Machine-learning estimates, not calculations

α-aluminum oxide, pair made of a sulfur-for-oxygen substitution and a magnesium-for-aluminum substitution by ML-predicted HSE06 (remark: shallow levels aren't counted) → trap level Et − Ev (5+/3+) 0.44 eV
4H-silicon carbide, pair made of the iron interstitial and a beryllium-for-silicon substitution by estimated HSE06 → binding energy of the complex (EF at the CBM, > 0 is attractive) 1.02 eV
zincblende gallium(III) arsenide [No. 216], pair made of the nitrogen interstitial and a silver-for-gallium substitution by ML-estimated HSE06 → binding energy of the complex (neutral defects, > 0 is attractive) 0.82 eV
m-hafnia, pair made of the fluorine interstitial and a carbon-for-hafnium substitution by estimated HSE06 → binding energy of the complex (C_Hf²⁻ + F_i⁻ ⇌ (C_Hf-F_i)³⁻, > 0 is attractive) 0.51 eV
m-zirconium dioxide, pair made of a strontium-for-zirconium substitution and a lutetium-for-zirconium substitution by estimated HSE06 (remark: shallow levels aren't counted) → trap level Et − Ev (−/3−) 1.66 eV
stannic oxide [No. 136], interstitial niobium (Nb_i) diffusion, rutile, q=+1 by ML-predicted r2SCAN → migration barrier 1.3 eV
wurtzite gallium(III) nitride, pair made of the beryllium interstitial and a tin-for-gallium substitution by surrogate HSE06 (remark: shallow levels aren't counted) → trap level Et − Ev (3+/+) 2.64 eV
α-quartz silicon dioxide, pair made of a strontium-for-silicon substitution and a beryllium-for-silicon substitution by ML-predicted HSE06 → binding energy of the complex (Be_Si²⁻ + Sr_Si⁻ ⇌ (Be_Si-Sr_Si)³⁻, > 0 is attractive) -0.21 eV
gallium(III) oxide [No. 12], interstitial carbon (C_i) diffusion, β-phase, q=-2 by ML-predicted HSE06 → migration barrier 1.53 eV
wurtzite AlN [P63mc], C on Al's site next to Sr on Al's site by surrogate HSE06 → binding energy of the complex (C_Al²⁻ + Sr_Al⁻ ⇌ (C_Al-Sr_Al)³⁻, > 0 is attractive) 0.33 eV
SiGe [No. 216], interstitial cobalt (Co_i) diffusion, ordered zinc-blende, q=0 by estimated r2SCAN → migration barrier 0.4 eV
hexagonal germania, pair made of a magnesium-for-germanium substitution and a gallium-for-germanium substitution by ML-HSE06 (remark: shallow levels aren't counted) → trap depth Ec − Et (+/0) 4.51 eV